Estimates, from a fitted model

Typical value at room temperature, ML-estimated direct band gap of Cs6HgCl8: 5.29 eV
Typical value at room temperature, ML-estimated direct band gap of YbGaO3: 3.14 eV